Surrogate-model predictions

compound; functional; remark; work of separation (WoS) [J/m^2]
KMgF3(110)/cubic CdS(110) stack; ML-r2SCAN+rVV10; -; 0.82
TaMoN(001)/BaZrN2(001) stack; ML-r2SCAN+rVV10; this method failed a lab check: work of separation; 0.79